Surrogate-model predictions for real and hypothetical materials

Crystal  Space group  Theory  Imaginary dielectric function ε2 (interband only) at 0.5 eV
BaGePb  P63mc  ML-r²SCAN  10.2
In2WSi6  No. 21  ML-r²SCAN  16.8
MgTiCuAg  No. 216  ML-r²SCAN  67
Au4Zn2Te  No. 166  ML-r²SCAN  64
In2Co3GeRh3Au3  Imm2  ML-r²SCAN  56
La8SnGe3Te4  P4/mmm  ML-r²SCAN+rVV10  16.6
Pt4AuIn3  No. 123  ML-r²SCAN  43.3
LaHfO  No. 129  ML-r²SCAN  32.7
Ba2V3Sn  Pmm2  ML-r²SCAN  30.1
Cu4Au4Ge  No. 139  ML-r²SCAN  107
AuAgAs2  No. 12  ML-r²SCAN  12.0
Au3Ag  No. 221  ML-r²SCAN  35.0